A fitted model's guesses for materials that may not exist (not first-principles results):

crystal  space group  functional  P-wave velocity VP [km/s]
Y4Be2CoPd5  R-3  ML-r²SCAN  4.43